compound & space group & functional & estimated blueshift of the absorption onset from the bandgap [eV] \\
\hline
monoclinic cesium potassium rhenium oxide (Cs$_{4}$KReO$_{6}$) & #12 & ML-r2SCAN shifted to the HSE06 gap & 0.305 \\